Surrogate-model predictions

surrogate r2SCAN+rVV10 gives a Pm-3n Mo3Ge(110)/Pnnm CaCl2(010) stack (remark: this method failed a lab check: work of separation) a work of separation of 0.94 J m-2.
surrogate r2SCAN+rVV10 gives a P6/mmm NbB2(10-11)/F-43m BN(111)A stack (remark: this method failed a lab check: work of separation) a work of separation of 2.63 J m-2.
surrogate r2SCAN+rVV10 gives an I4/mmm MoSi2(001)/I-42m Zr3GeO8(001) stack (remark: this method failed a lab check: work of separation) a work of separation of 2.21 J m-2.
surrogate r2SCAN+rVV10 predicts that I4/mcm Ta2B(001) on Pm-3m TaIr3(100) has a work of separation of 6.7 J m-2.
surrogate r2SCAN+rVV10 predicts that a Pm-3m Ni3Si(110)/I4/mcm Nb5Si3(100) stack has a work of separation of 5.1 J m-2.
surrogate r2SCAN+rVV10 predicts that Im-3m Ta(110) on P63mc AlN(11-20) (remark: this method failed a lab check: work of separation) has a work of separation of 2.55 J m-2.
surrogate r2SCAN+rVV10 predicts that a Fddd TiSi2(001)/Fm-3m Ac(111) stack has a work of separation of 2.27 J m-2.
surrogate r2SCAN+rVV10 predicts that a Pm-3m KZnF3(100)/Fd-3m ZnCr2O4(100) stack has a work of separation of 1.89 J m-2.
surrogate r2SCAN+rVV10 gives a P6/mmm TaB2(10-11)/Cmcm NiB(110) stack a work of separation of 3.15 J m-2.
surrogate r2SCAN+rVV10 gives a Cmcm ZrSi(001)/Cmc2_1 K2Se3(110) stack (remark: this method failed a lab check: work of separation) a work of separation of 1.3 J m-2.
surrogate r2SCAN+rVV10 gives P63/mmc Pt2B(10-10) on Fd-3m MgAl2O4(111) (remark: this method failed a lab check: work of separation) a work of separation of 2.89 J m-2.
surrogate r2SCAN+rVV10 predicts that Fm-3m Ag(111) on Fm-3m GeTe(100) (remark: this method failed a lab check: work of separation) has a work of separation of 1.11 J m-2.
surrogate r2SCAN+rVV10 predicts that a C2/c BiVO4(11-1)/R-3m YOF(0001) stack has a work of separation of 0.4 J m-2.
surrogate r2SCAN+rVV10 gives a C2/m Ti8Se3(001)/Pnnm PtGe2(010) stack a work of separation of 2.46 J m-2.
surrogate r2SCAN+rVV10 predicts that a Pn-3m Cu2O(110)/F-43m BP(110) stack has a work of separation of 1.2 J m-2.
surrogate r2SCAN+rVV10 predicts that a Fm-3m Pt(111)/I4/mcm CoSn2(101) stack has a work of separation of 3.1 J m-2.
surrogate r2SCAN+rVV10 gives a R-3m Y2C(0001)/P6_3/mmc Os(0001) stack a work of separation of 3.8 J m-2.
surrogate r2SCAN+rVV10 gives an I4_1md TaAs(101)/Pnma IrGe(001) stack a work of separation of 2.69 J m-2.
surrogate r2SCAN+rVV10 predicts that a Cmcm SrSn(111)/Im-3m Nb(100) stack has a work of separation of 2.44 J m-2.
surrogate r2SCAN+rVV10 gives a P-3m1 HfTe2(0001)/P6_3/mmc MoSe2(0001) stack (remark: this method failed a lab check: work of separation) a work of separation of 0.3 J m-2.
surrogate r2SCAN+rVV10 predicts that a P-6m2 WN(10-10)/C2/m As2Te3(001) stack (remark: this method failed a lab check: work of separation) has a work of separation of 0.5 J m-2.
surrogate r2SCAN+rVV10 predicts that a R-3m RbNdO2(10-14)/Fm-3m AgCl(110) stack has a work of separation of 0.94 J m-2.
surrogate r2SCAN+rVV10 gives a Fm-3m K2PdCl6(110)/F-43m AlAs(110) stack a work of separation of 0.8 J m-2.
surrogate r2SCAN+rVV10 predicts that Fm-3m Co2MnGa(110) on Fd-3m La2Zr2O7(110) (remark: this method failed a lab check: work of separation) has a work of separation of 1.13 J m-2.
surrogate r2SCAN+rVV10 gives a Fm-3m ZrO2(111)/Pnma BaBr2(001) stack a work of separation of 0.58 J m-2.
surrogate r2SCAN+rVV10 predicts that a Fm-3m SrS(100)/Pn-3m SiC2N4(100) stack has a work of separation of 0.7 J m-2.
surrogate r2SCAN+rVV10 predicts that a Pm-3m LaSn3(110)/I-42d CdGeAs2(110) stack (remark: this method failed a lab check: work of separation) has a work of separation of 1.12 J m-2.
surrogate r2SCAN+rVV10 gives a P6_3/mmc Dy(0001)/R-3m KHoS2(0001) stack (remark: this method failed a lab check: work of separation) a work of separation of 1.02 J m-2.
surrogate r2SCAN+rVV10 gives a P4/mbm Hf3Si2(110)/Fm-3m Al(111) stack a work of separation of 3.54 J m-2.
surrogate r2SCAN+rVV10 gives a P4/mmm MnPt(110)/R-3m KLaTe2(01-12) stack (remark: this method failed a lab check: work of separation) a work of separation of 1.28 J m-2.
surrogate r2SCAN+rVV10 predicts that a R-3m LiPb(11-20)/Fm-3m Li2S(111) stack (remark: this method failed a lab check: work of separation) has a work of separation of 0.47 J m-2.
surrogate r2SCAN+rVV10 gives a Pm-3m Ni3Si(110)/Fd-3m Ti2C(110) stack a work of separation of 5.23 J m-2.